Neural-network predictions

According to ML-r2SCAN with HSE06 band edges, an O monovacancy in monoclinic La4Gd2Mg3O12 [No. 8] (remark: further charges may be stable) has a (+/0) donor level above the valence band of 4.14 eV.
At the ML-r2SCAN with HSE06 band edges level, a native Bi interstitial in monoclinic Bi4O2(SO4)S3 [No. 5] (remark: further charges may be stable) shows a (+/0) donor level above the valence band of 1.69 eV.
According to ML-r2SCAN+rVV10 with HSE06 band edges, a native Ca interstitial in monoclinic SrCa5Te6 [No. 12] (remark: further charges may be stable) has a (+/0) donor level above the valence band of 2.32 eV.
At the ML-DFT-HSE06 level, a substitutional N impurity at the O site in hexagonal BaSi4O9 [No. 188] (remark: further charges may be stable) shows a (+/0) donor level above the valence band of 0.47 eV.
According to ML-r2SCAN+rVV10 with HSE06 band edges, a Se-on-Sb antisite in monoclinic Sb2Se3 [No. 12] (remark: further charges may be stable) has a (+/0) donor level above the valence band of 0.30 eV.
According to ML-r2SCAN+rVV10 with HSE06 band edges, a Sn-on-Cu antisite in tetragonal Cu2CoSnTe4 [No. 121] (remark: further charges may be stable) has a (+/0) donor level above the valence band of 0.72 eV.
According to ML-DFT-HSE06, a H interstitial in hexagonal tungsten bronze-type AlF3 (remark: further charges may be stable) has a (+/0) donor level above the valence band of 6.99 eV.
According to ML-DFT-HSE06, a substitutional Ti impurity at the Gd site in rhombohedral AgGdO2 [No. 166] (remark: further charges may be stable) has a (+/0) donor level above the valence band of 2.61 eV.